A fitted model's guesses (not simulated directly):

compound  space group  functional  result
BaCoTeO5  C2/c  ML-hybrid DFT (HSE06)  optical dielectric constant 3.66
BaLa4Ti4O15  P-3  ML-r2SCANh  optical dielectric constant 5.06
Ga4SnSb2Po  I-42m  ML-DFT (r2SCAN)  clamped-ion permittivity ε∞ computed with the r2SCAN functional 17.7
Sr4LuFeCu31O23  P4mm  ML-hybrid DFT (HSE06)  optical dielectric constant 5.21
Sm2Gd2Zn2TiO10  P21/c  ML-HSE06, on the structure from r2SCAN+U  optical dielectric constant 4.37
KBiOTe  P4/nmm  ML-DFT (r2SCAN)  clamped-ion permittivity ε∞ computed with the r2SCAN functional 9.4
KHgAuSnTe4  C2  ML-DFT (r2SCAN)  clamped-ion permittivity ε∞ computed with the r2SCAN functional 9.1
BiSr3O2(SO3)2Cl  Pmmn  ML-hybrid DFT (HSE06)  optical dielectric constant 3.13